Output of a DFT surrogate (not simulated directly)

compound	space group	case	theory	remark	result
W	Pm-3n	dilute Y solute	ML-DFT-r2SCAN	-	solution energy relative to the elemental solute 2.91 eV
CdAlAsTe	P3m1	(11-20) surface	ML-r2SCAN+rVV10	-	ionization energy 5.41 eV
Mg9O10	P-1	(100) surface	ML-RPBE	-	DFT-RPBE adsorption energy E$_{ads}$ of H 0.79 eV
V(110) on top of Ta-terminated Ta$_{2}$N(10$\bar{1}$1)	-	-	ML-r2SCAN+rVV10	this method failed a lab check	W$_{sep}$ 4.82 J/m²
amorphous Zr67Mo19La9Al5 oxide	-	-	ML-DFT-r2SCAN	a learned potential made the glass	static k value 21.3
Ca$_{3}$Br$_{6}$Cl$_{4}$	Pnma	-	ML-r2SCAN+rVV10	without LO-TO splitting	maximum zone-center phonon frequency (no LO-TO splitting) 280 cm⁻¹
MgGa2TeSe3	P1	-	ML-r2SCAN and r2SCAN+rVV10	-	optical dielectric constant 6.42
Cd$_{3}$Zn$_{2}$Sr$_{4}$Si$_{6}$P$_{14}$	P1	at 300 K	ML-DFT-r2SCAN	-	phonon thermal conductivity of the isotopically pure crystal 1.73 W/(m K)
a-SiHfBON (17.5 at.% Si, 15.6 at.% Hf, 4.1 at.% B, 44 at.% O and 18.9 at.% N)	-	-	ML-r2SCAN+rVV10	a learned potential made the glass	mass density (ρ) 5.64 g/cm³
BiPtSbO6	I-42m, #121	-	ML-r2SCANh	-	predicted band gap 2.34 eV
Ga$_{3}$AgK$_{2}$F$_{12}$	R$\bar{3}$m	-	ML-DFT-r2SCAN	-	static k value 8.9
MoZr$_{6}$Sc$_{2}$N$_{9}$	P1	(101) surface	ML-DFT-r2SCAN	-	surface energy 1.59 J/m²
Fm-3m CaTe(100) on P-3m1 SnSe2(0001)	-	-	ML-r2SCAN+rVV10 with HSE06 band edges	-	hole barrier from CaTe into SnSe$_{2}$ 1.19 eV
Ga	P6$_{3}$/mmc	neutral vacancy (V$_{\mathrm{Ga}}$), Ga-rich	ML-DFT-r2SCAN	-	energy of formation 0.27 eV
Fe$_{5}$Nb$_{9}$PC$_{3}$	Cmmm	iron vacancy migration, path: the easiest	ML-r2SCAN on a learned potential's paths	-	diffusion energy barrier 1.74 eV
RbSb$_{2}$	C2/m	tin incorporated on the antimony sublattice (Sn$_{\mathrm{Sb}}$)	ML-DFT-HSE06	further charges may be stable	(−1/0) defect level above the top of the valence band 0.15 eV
C$_{3}$H$_{8}$ON$_{2}$	P2$_{1}$2$_{1}$2	-	ML-r2SCAN, quasi-harmonic to first order	-	mean linear thermal expansion coefficient at 300 K from r2SCAN 25.1 ppm/K
a-Se-Si-As (31 at.% Si and 23 at.% As, balance Se)	-	-	ML-r2SCAN+D3	a learned potential made the glass	form. energy -0.21 eV per atom
NbTi$_{2}$Zr	P$\bar{3}$m1	-	ML-DFT-r2SCAN	-	heat of formation 0.09 eV per atom
Bi$_{4}$Ge$_{3}$O$_{12}$(110)/V$_{6}$Si$_{5}$(110) junction	-	-	ML-r2SCAN+rVV10	this method failed a lab check	W$_{sep}$ 2.32 J/m²
C$_{32}$H$_{30}$N$_{6}$O$_{6}$V$_{2}$	P$\bar{1}$	-	ML-r2SCAN+rVV10	-	predicted band gap 1.84 eV
CdSe(10$\bar{1}$0) with an YGe overlayer	-	-	ML-DFT-r2SCAN	-	interfacial energy -1.17 J/m²
Pt$_{2}$Y	Fd$\bar{3}$m	-	ML-PBEsol+SOC	-	ρ(300 K) 42.3 μΩ-cm
In0.5625Al0.4375As0.75Sb0.25/In0.5Ga0.5As on InAs(110)	-	-	ML-HSE06+SOC	this method failed a lab check	electron barrier from In$_{0.5625}$Al$_{0.4375}$As$_{0.75}$Sb$_{0.25}$ into In$_{0.5}$Ga$_{0.5}$As -0.62 eV
Be$_{3}$Mo/ZrO$_{2}$, with 7 interfacial O atoms per nm²	-	-	ML-DFT-r2SCAN	a learned potential made the glass; this method failed a lab check	gate electrode EWF 3.81 eV
Bi$_{2}$LuO$_{4}$Cl	P4/mmm	-	ML-DFT-r2SCAN	-	compression modulus 81 GPa
AuLaGe$_{2}$	Cmcm	-	ML-DFT-r2SCAN	-	average linear thermal expansion coefficient at 300 K 14.0 ppm/K
WSc$_{3}$N$_{6}$	P4/m	-	ML-r2SCAN+rVV10	-	compression modulus 178 GPa
Nb$_{2}$B$_{3}$(010)/CaZrO$_{3}$(100) junction	-	-	ML-r2SCAN+rVV10	this method failed a lab check	W$_{sep}$ 2.20 J/m²
AlAgSiO$_{4}$	I$\bar{4}$	(114) surface, from the bulk band edges	ML-DFT-HSE06	-	ionization energy 8.22 eV
GaSiHS	Pnma	neutral vacancy on the sulfur sublattice (V$_{\mathrm{S}}$), S-rich	ML-r2SCANh	-	energy of formation 3.15 eV
amorphous germanium titanium lead oxide (Ge$_{0.53}$Ti$_{0.31}$Pb$_{0.16}$O$_{1.84}$)	-	-	ML-r2SCAN+rVV10	a learned potential made the glass	energy of formation from the elements -2.19 eV per atom